compound	space group	method	spectral reflectance R(λ) at 633 nm [%]
Sc8Hf	I4/mmm	ML-r²SCAN	52.7
U₄BiAsPC	No. 187	ML-r²SCAN	47.8
ScIn4Ir5Ru6	P4/mmm	ML-r²SCAN	60.9
Sc4AuBi2N	P-3m1	ML-r²SCAN	48.5
Sc2Cu3ZnGa4	P-4m2	ML-r²SCAN	53.4
Mn4N	Cmmm	ML-r²SCAN	46.1
La₃MgIn₂	No. 164	ML-r²SCAN	57.5
Li₃Ac₆NbPt₂O₁₈	No. 166	ML-r²SCAN	12.2
PdRh₂Au	No. 166	ML-r²SCAN	76.4
PrAu₃Ga₂	No. 65	ML-r²SCAN	58.4
Ta₅NbMo₆	No. 71	ML-r²SCAN	54.9
ScMg8Pt6	R-3	ML-r²SCAN	57.5
Sr2Pd3In2	C2/m	ML-r²SCAN	58.0
Mg₃Sn₂N₂	No. 74	ML-r²SCAN	52.0
Y3O4	Cmcm	ML-r²SCAN	36.8
Sr₅Ir₂In₅	No. 12	ML-r²SCAN	54.9
TaTiFeSi₂B₂	No. 6	ML-r²SCAN	50.5
Sr₄Ag	No. 43	ML-r²SCAN	72.1
Rh₁₄AuZn	No. 147	ML-r²SCAN	79.7
Fe3Sb9As7	C2/m	ML-r2SCAN+rVV10	53.7
RhCoGa₂	No. 47	ML-r²SCAN	50.5
CaAl2GeC	Cmcm	ML-r²SCAN	42.0
TiPt₅Mn₆	No. 71	ML-r²SCAN	57.9
ZrAgSi	Pnma	ML-r²SCAN	50.0
LaNbAuSi₂	No. 119	ML-r²SCAN	49.8
LiCuBe₄	No. 216	ML-r²SCAN	55.1
Sr₅GaGe₂	No. 140	ML-r²SCAN	43.4
Sr8SiNi12Sn3	R-3m	ML-r²SCAN	50.9
ScCoPt	No. 129	ML-r²SCAN	55.5
Co32Ni15Si	Pmna	ML-r²SCAN	65.2
SrSn₂As	No. 118	ML-r2SCAN+rVV10	49.2
Mg₄Ni₂InGe₄	No. 12	ML-r²SCAN	55.1